ML-r2SCAN gives CdAg2O4 (I4_1/amd, tetragonal) an ε∞ of 6.87.